Surrogate-model predictions

Task: estimate the ML-estimated hybrid DFT (HSE06) result for diffusion of interstitial Ga in rhombohedral LiTaO3 (q = +3).
Answer: migration barrier 1.82 eV

Q: What does ML-estimated DFT (r2SCAN) give for Te migration by the interstitial mechanism in GeO2 (P3121) (α-quartz, charge +4)?
A: The migration barrier is 1.38 eV.

Q: What does estimated DFT (r2SCAN) give for Co migration by the interstitial mechanism in ZrO2 (P42/nmc) (tetragonal, charge +1)?
A: The migration barrier is 1.91 eV.

Task: estimate the ML-predicted hybrid DFT (HSE06) result for diffusion of interstitial S in rutile SnO2 (q = -2).
Answer: migration barrier 0.48 eV